Estimates, from a fitted model

# ML-estimated fundamental band gap [electronvolts]; ML-estimated bulk modulus [gigapascals]; ML-estimated thermal conductivity [W/(m K)]; ML-estimated enthalpy of formation [eV/atom]; ML-estimated atomic volume [Å^3]
Cl2NiF12 | 4.19, 12, 1.36, -1.0, 14.42
Rb1 Sb1 Te3 Zn1 | 1.05, 17, 0.55, -0.55, 35.0
Ce0.9Y0.1NbO4 | 3.24, 130, 2.42, -3.4, 13.45
GeTe0.25O0.75 | 1.25, 32, 1.86, -1.0, 19.57
Cl6 Gd1 P1 | 4.55, 17, 1.08, -1.7, 27.9
KSn0.97Ge0.03Sb (P63mc) | 0.53, 25, 1.39, -0.38, 35.9
As1 H1 Na2 O4 (P21/c, No. 14) | 4.96, 39, 1.94, -1.8, 12.68
KZn0.14Mn1.86O4 | 1.33, 90, 2.99, -2.0, 13.06
As2 Be3 | 1.33, 80, 16.2, -0.28, 14.31
Mg0.1Mn0.9SiN2 | 3.69, 180, 11.7, -1.1, 10.96
Rb0.28K1.72MgSn3Se8 | 1.92, 19, 0.70, -0.8, 30.5
CdCr2S3.6Se0.4 (Fd-3m, No. 227) | 1.58, 90, 3.48, -0.9, 19.36
Si3Sb4 (Fd-3m) | 0.63, 52, 6.7, 0.10, 27.2
Cr1 S3 Sn1 (R-3, No. 148) | 0.90, 44, 1.69, -0.70, 20.4
Cs2 P2 S6 | 3.03, 10, 0.99, -0.9, 29.9
NiIrBr5 | 1.71, 20, 1.51, -0.52, 25.7
Ca1 Mn2 O6 W1 | 2.31, 140, 2.42, -2.5, 11.86
Al0.83Ga0.17Sb | 1.47, 57, 16.9, -0.26, 28.9
Cu2 F8 Ge4 O9 Sn3 | 2.67, 53, 1.70, -2.0, 13.71
Cs0.05Ag0.95ScHfS4 | 1.70, 74, 1.36, -1.6, 21.7
Ga4SnSe6.92S0.08 | 2.54, 33, 0.94, -0.70, 26.3
Ag1 La1 Se2 | 1.74, 56, 0.92, -1.5, 25.7
KAl0.2Te1.8O6 | 1.94, 100, 2.97, -1.5, 14.34
CsTlP2S0.6Se7.4 | 2.03, 16, 0.477, -0.43, 29.6
Cu1 In2 O10 Te3 | 2.86, 60, 1.89, -1.3, 14.11
Zn(BeN)2 | 3.57, 170, 12.7, -0.9, 8.45
As2 Ge1 Mg1 | 1.49, 63, 8.4, -0.34, 24.3
As2 Na1 S6 Yb1 | 1.66, 30, 1.11, -0.9, 22.8
Cu5(La7O13)2 | 2.04, 120, 3.41, -3.1, 14.26
Bi4Ca2H2O9 | 3.05, 47, 1.49, -1.7, 14.88
Sb0.05Bi0.95I3 | 1.81, 12, 0.429, -0.38, 42.6
Dy3Al0.5Si0.9Ge0.1S7 | 2.61, 75, 1.05, -1.9, 20.8